{"formula": "Ti2N/3C-SiC(110) interface", "xc": "ML-r²SCAN with HSE06 band edges", "remark": "this method failed a lab check", "ΦBn [eV]": 0.49}
{"formula": "ScAl3/AlAs(110) interface", "xc": "ML-r²SCAN with HSE06 band edges", "remark": "this method failed a lab check", "ΦBn [eV]": 0.71}
{"formula": "VP/4H-SiC(0001) interface", "xc": "ML-r²SCAN with HSE06 band edges", "remark": "this method failed a lab check", "ΦBn [eV]": 1.02}
{"formula": "PtSn2/Ga2AsSb(110) interface", "xc": "ML-r²SCAN with HSE06 band edges", "remark": "this method failed a lab check", "ΦBn [eV]": 0.24}
{"formula": "Pd5B2 on CdZnTe2(001)", "xc": "ML-r²SCAN with HSE06 band edges", "remark": "this method failed a lab check", "ΦBn [eV]": 0.75}
{"formula": "YIr/N-terminated diamond(111) interface", "xc": "ML-r²SCAN with HSE06 band edges", "remark": "this method failed a lab check", "ΦBn [eV]": 1.15}
{"formula": "CuAl/c-BN(001) interface", "xc": "ML-r²SCAN with HSE06 band edges", "remark": "this method failed a lab check", "ΦBn [eV]": 2.92}
{"formula": "NbRh/SiGe(110) interface", "xc": "ML-r²SCAN with HSE06 band edges", "remark": "this method failed a lab check", "ΦBn [eV]": 0.70}
{"formula": "ZrGe2/AlN(10-10) interface", "xc": "ML-r²SCAN with HSE06 band edges", "remark": "this method failed a lab check", "ΦBn [eV]": 2.37}
{"formula": "ScAg/F-terminated diamond(001) interface", "xc": "ML-r²SCAN with HSE06 band edges", "remark": "this method failed a lab check", "ΦBn [eV]": 0.43}
{"formula": "La3In/GaN(000-1) interface", "xc": "ML-r²SCAN with HSE06 band edges", "remark": "this method failed a lab check", "ΦBn [eV]": 0.73}
{"formula": "Hf2Pd on InAs(001)", "xc": "ML-r²SCAN with HSE06 band edges", "remark": "this method failed a lab check", "ΦBn [eV]": -0.45}
{"formula": "TiNi3/ZnO(10-10) interface", "xc": "ML-r²SCAN with HSE06 band edges", "remark": "this method failed a lab check", "ΦBn [eV]": -0.16}
{"formula": "CoGa3/Si(110) interface", "xc": "ML-r²SCAN with HSE06 band edges", "remark": "this method failed a lab check", "ΦBn [eV]": 0.55}
{"formula": "YSn3/ZnO(0001) interface", "xc": "ML-r²SCAN with HSE06 band edges", "remark": "this method failed a lab check", "ΦBn [eV]": -0.29}
{"formula": "Hf2Si/O-terminated diamond(111) interface", "xc": "ML-r²SCAN with HSE06 band edges", "remark": "this method failed a lab check", "ΦBn [eV]": 3.10}